AgBTe2 [Pna21] by ML-r2SCAN => c-axis electron effective mass 0.56 mₑ
Ti6Ge5 (010)/CuS (0001) by ML-r2SCAN+rVV10 => contact potential difference Φ(Ti6Ge5) − Φ(CuS) 0.16 eV
ordered Ba0.5Ca1.5Ge [Pmc21] by ML-r2SCAN => maximum g33 over all directions 30 mV m/N
La2Zn4AgSn3 [P2/c] by ML-r2SCAN => interband contribution to ε2 at 0.75 eV 35.5